Estimates for ideal, clean interfaces

[ML-predicted r2SCAN+rVV10] CaH₂(011) [Pnma] on a PtS(110) [P4₂/mmc] substrate: work of separation = 2.4 J/m²